{"compound": "AlSi4As", "space_group": "P3m1", "method": "ML-r²SCAN + SOC", "valence-band spin splitting [meV]": 0.05}
{"compound": "InAl(ScO3)2", "space_group": "R32", "method": "ML-DFT (r2SCAN)", "cohesive energy (E_coh) [eV/atom]": 6.25}
{"compound": "KRb2Co2F7", "space_group": "Cm", "method": "ML-hybrid DFT (HSE06)", "estimated minimum direct band gap [eV]": 5.19}
{"compound": "Mn2VF6", "space_group": "P4_2/mnm", "method": "ML-r²SCAN+U", "estimated minimum direct band gap [eV]": 2.10}